Machine-learning estimates, not calculations

- calcium fluoride [Fm-3m, #225], Pt_i migration, fluorite-type, q=+2: ML-predicted r2SCAN migration barrier 2.31 eV
- boron nitride [F-43m, #216], Au_i migration, zinc-blende, q=+1: estimated r2SCAN migration barrier 1.27 eV
- aluminum arsenide, Co_i migration, q=+3: ML-predicted r2SCAN migration barrier 1.24 eV
- C [Fd-3m], Mg migration by the vacancy mechanism, diamond-cubic, on C's site, paired with a vacancy of C, charge -1: estimated r2SCAN migration barrier 8.28 eV
- zinc(II) oxide, diffusion of the Y_Zn-V_Zn complex, q=-1: ML-predicted r2SCAN migration barrier 1.28 eV
- Cu2O [Pn-3m], Br migration by the interstitial mechanism, cuprite, charge -1: ML-r2SCAN migration barrier 0.22 eV
- gallium(III) arsenide, diffusion of the Ta_Ga-V_Ga complex, q=-1: ML-r2SCAN migration barrier 2.11 eV
- stannic oxide [P42/mnm, #136], W_i migration, rutile, q=+2: ML-HSE06 migration barrier 1.49 eV